Surrogate-model predictions for materials that may not exist:

We ran ML-DFT (r2SCAN) on Bi2RuMg6 (R-3m, no. 166) and found that its mean sound speed is 2.08 km/s.

We ran ML-r²SCAN+rVV10 on PtGeS3 (Pnma, no. 62) and found that its mean sound speed is 2.00 km/s.

When Nb5Si2As (I4/mcm, no. 140) is calculated with ML-DFT (r2SCAN), the mean sound speed is 4.36 km/s.

When Sn3Ni3Zn12Lu4Y (F222, no. 22) is calculated with ML-DFT (r2SCAN), the mean sound speed is 2.61 km/s.

We ran ML-DFT (r2SCAN) on La4Zr4CuAgS2 (C2/m) and found that its mean sound speed is 2.52 km/s.

When pyrochlore Hf2Tb2O7 is calculated with ML-DFT (r2SCAN), the mean sound speed is 3.76 km/s.

We ran ML-DFT (r2SCAN) on Cu3Al2Se6O18 (P2_1/c, no. 14) and found that its mean sound speed is 3.15 km/s.

We ran ML-r²SCAN+U on Ni2P2O7 (P1, no. 1) and found that its mean sound speed is 4.27 km/s.

When SrS2 (I4/mcm, no. 140) is calculated with ML-r²SCAN+rVV10, the mean sound speed is 3.35 km/s.

When Mg3ScTa2 (R-3m, no. 166) is calculated with ML-DFT (r2SCAN), the mean sound speed is 3.06 km/s.

We ran ML-DFT (r2SCAN) on Pt3Ni3Sc2 (Pmmm, no. 47) and found that its mean sound speed is 3.04 km/s.

We ran ML-DFT (r2SCAN) on Ga3Ir2Ba4 (C2/m, no. 12) and found that its mean sound speed is 1.71 km/s.

When IrCa (Pm-3m, no. 221) is calculated with ML-DFT (r2SCAN), the mean sound speed is 2.23 km/s.

When Sn3Cu3Ga8Al4Te24 (P-42m, no. 111) is calculated with ML-r²SCAN+rVV10, the mean sound speed is 1.87 km/s.

We ran ML-DFT (r2SCAN) on CaSr2Si2 (I4/mmm) and found that its mean sound speed is 3.25 km/s.

When Sc2GeCu2 (I4/mmm) is calculated with ML-DFT (r2SCAN), the mean sound speed is 3.40 km/s.